Estimated by a model fitted to DFT

{"compound": "I4/mmm In(001) on Pnnm FeSe2(001)", "method": "ML-predicted r2SCAN+rVV10", "remark": "this method failed a lab check: work of separation", "W_sep [J/m^2]": 1.28}